{"formula": "(001) Ti5Ir3 surface", "sg": "P4/ncc, #130", "xc": "ML-r2SCAN", "work function φ [eV]": 4.02}
{"formula": "(0001) BaSc2Ge2S2 surface", "sg": "R-3m, #166", "xc": "ML-r2SCAN", "work function φ [eV]": 1.83}
{"formula": "HfAl6Pd4Rh", "sg": "I222, #23", "xc": "ML-r2SCAN", "compression modulus [GPa]": 160}
{"formula": "Li2Si", "sg": "Pnma", "case": "Li and Si on each other's sites, charge: 0", "xc": "ML-r2SCAN", "total energy change on exchanging the positions of two nearby atoms [eV]": 1.24}
{"formula": "InAs1−xPx (x = 0.4375)/InxGa1−xAs (x = 0.4375), (001) orientation, at the in-plane lattice constant of GaAs", "xc": "ML-HSE06 + spin-orbit coupling", "remark": "this method failed a lab check", "valence band lineup (first layer measured from the second layer) [eV]": -0.06}
{"formula": "amorphous Sn58P42 oxynitride with 14% N", "xc": "ML-r2SCAN+rVV10", "remark": "a learned potential made the glass", "formation energy E_f [eV per atom]": -1.88}
{"formula": "CsAl5Po8", "sg": "C2, #5", "xc": "ML-r2SCAN+rVV10", "conduction-band effective mass [m_e]": 0.272}
{"formula": "Fm-3m AgBr(100) on F-43m GaP(110)", "xc": "ML-r2SCAN+rVV10 with HSE06 band edges", "valence band lineup (film measured from the substrate) [eV]": -0.62}